Surrogate-model predictions for materials that may not exist.

Q: What does ML-r²SCAN give for (Cs,Dy)Ox-inserted amorphous SiO2/HfO2 (inserted cations: 75% Cs, 25% Dy) (remark: a learned potential made the glass; this method failed a lab check; the HfO2 is largely crystalline)?
A: The ΔVT is -1.769 V.

Q: What does ML-HSE06 give for Y2Te2S (space group R-3m)?
A: The predicted bandgap is 1.32 eV.

Task: estimate the ML-HSE06 result for C12H16N3O2 (space group C2/c).
Answer: predicted bandgap 3.78 eV

Task: estimate the ML-r2SCAN+rVV10 with HSE06 band edges result for the cadmium diarsenide (100)/Ag2BaSnS4(010) heterojunction, coincidence cell 2.
Answer: valence-band edge of CdAs2 above that of Ag2BaSnS4 -0.03 eV

Task: estimate the ML-r2SCAN+rVV10 with HSE06 band edges result for the barium trisulfide (100)/rubidium calcium fluoride (100) heterojunction.
Answer: valence-band edge of BaS3 above that of RbCaF3 4.05 eV

Task: estimate the ML-r²SCAN result for a (041)-oriented surface of La2Ga2Ti3O10 (space group Cmce).
Answer: surface energy γ 1.06 J/m²

Q: What does ML-DD-RSH-CAM give for silicon at the hafnium position in SrHfS3 (strontium hafnium sulfide) (space group Pnma) (remark: further charges may be stable)?
A: The transition level ε(+/0) measured from the VBM is 0.37 eV.

Task: estimate the ML-r²SCAN result for Mn4SiHg4Se6S4 (space group Cm).
Answer: elastic shear modulus 13.7 GPa